# A fitted model's guesses for possibly hypothetical materials (not first-principles results)

Within ML-r²SCAN, amorphous Sr55Ti26Ga19 oxide (remark: a learned potential made the glass) is found to have a formation energy E_f of -2.99 eV/atom.

melt-quenched amorphous Si–Mg–Sc–O (18.6 at.% Si, 12.8 at.% Mg, 7.4 at.% Sc and 61.2 at.% O) was studied in ML-r²SCAN (remark: a learned potential made the glass), where its formation energy E_f equals -3.07 eV/atom.

amorphous Sb17Si14Ga18Te38Se13 was studied in ML-r2SCAN+D3 (remark: a learned potential made the glass), where its formation energy E_f equals -0.16 eV/atom.

melt-quenched amorphous Si–Ta–Al–O (14.5 at.% Si, 10.5 at.% Ta, 7.9 at.% Al and 67.1 at.% O) was studied in ML-r²SCAN (remark: a learned potential made the glass), where its formation energy E_f equals -2.96 eV/atom.